compound & method & remark & result \\
\hline
stack with a mixed oxide of strontium (75%) and vanadium (25%) between amorphous SiO2 and amorphous HfO2 & ML-r2SCAN & a learned potential made the glass; this method failed a lab check; the HfO2 is largely crystalline & threshold shift -0.917 V \\
ML ZrSe2 contacted by Y(0001) & ML-r²SCAN+rVV10 with HSE06 band edges & this method failed a lab check & electron barrier 0.27 eV \\